# Surrogate-model predictions for possibly hypothetical materials (not calculations)

- BaDyTmO4(211) surface [#2], from the bulk band edges: ML-DFT-r2SCAN (remark: 4f levels left out) ionisation energy 4.9 eV
- N4H6Mn2O6(10-2) surface [#14], from the bulk band edges: ML-DFT-HSE06 ionisation energy 7.1 eV
- CaAl3SiCON3 [R3m], (0001) surface, from the bulk band edges: ML-DFT-r2SCAN ionisation energy 3.2 eV
- PmTc6Cl18(210) surface [#62], from the bulk band edges: ML-DFT-HSE06 (remark: 4f levels left out) ionisation energy 6.8 eV
- tungstic oxide (WO3) [#19], (010)-oriented surface, from the bulk band edges: ML-DFT-HSE06 ionisation energy 9.4 eV
- CaMnF6(20-1) surface [#12], from the bulk band edges: ML-DFT-HSE06 ionisation energy 11.3 eV
- Sr4As2O(001) surface [#139], from the bulk band edges: ML-DFT-HSE06 ionisation energy 3.7 eV
- Hf3Pt4Bi4(101) surface [#121], from the bulk band edges: ML-DFT-r2SCAN ionisation energy 4.3 eV
- Cs2Ca(CO3)2(10-11) surface [#166], from the bulk band edges: ML-DFT-r2SCAN ionisation energy 4.4 eV
- K4Pr2Se3S4(001) surface [#3], from the bulk band edges: ML-r²SCAN+rVV10 (remark: 4f levels left out) ionisation energy 2.3 eV
- SrB2Se6(130) surface [#64], from the bulk band edges: ML-r²SCAN+rVV10 ionisation energy 5.5 eV
- Ba2CdS3(001) surface [#62], from the bulk band edges: ML-DFT-HSE06 ionisation energy 5.2 eV
- cesium tetrafluoroantimonate (CsSbF4) [#198], (100)-oriented surface, from the bulk band edges: ML-DFT-r2SCAN ionisation energy 6.6 eV
- Na3Gd2(BO3)3(001) surface [#38], from the bulk band edges: ML-DFT-HSE06 ionisation energy 5.2 eV
- MgInAlS4(110) surface [#82], from the bulk band edges: ML-DFT-r2SCAN ionisation energy 7.2 eV
- CuBrTe2 [I-42d], (110) surface, from the bulk band edges: ML-DFT-HSE06 ionisation energy 5.6 eV
- Sc3TaO7(011) surface [#63], from the bulk band edges: ML-DFT-r2SCAN ionisation energy 6.9 eV
- Cs3KTe2O8(0001) surface [#164], from the bulk band edges: ML-DFT-r2SCAN ionisation energy 5.6 eV
- Y2AgLuO6 [P21/c], (11-3) surface, from the bulk band edges: ML-r²SCAN+U ionisation energy 6.2 eV
- BiSnBSe4(102) surface [#4], from the bulk band edges: ML-DFT-HSE06 ionisation energy 5.5 eV
- LaMnInTe3(114) surface [#63], from the bulk band edges: ML-r²SCAN+rVV10 ionisation energy 4.8 eV
- Mg2CoSiS4 [I-42m], (101) surface, from the bulk band edges: ML-DFT-HSE06 ionisation energy 6.2 eV
- scandium sesquitelluride (Sc2Te3) [#62], (101)-oriented surface, from the bulk band edges: ML-DFT-HSE06 ionisation energy 5.3 eV
- AgIrF4(100) surface [#14], from the bulk band edges: ML-DFT-HSE06 ionisation energy 6.7 eV